ML-r2SCAN+SOC predicts that tetragonal FrLaPo2 [#82] has a SOC-induced conduction-band spin splitting of 2.6 meV.

ML-r2SCAN shifted to the HSE06 gap+SOC predicts that Tl3Bi2ScS6 [C2/m] has a direct absorption edge (α = 1 μm⁻¹) of 1.49 eV.